- orthorhombic germanium(II) sulfide (GeS) (Pca21, No. 29), Be atom occupying a Ge lattice site: ML-r2SCAN+rVV10 with HSE06 band edges (remark: further charges may be stable) acceptor ionization energy (0/-) 1.4 eV
- monoclinic Y9Zr3Ti2Hg6Rh12 (Cm, No. 8): ML-r2SCAN elastic shear modulus 36 GPa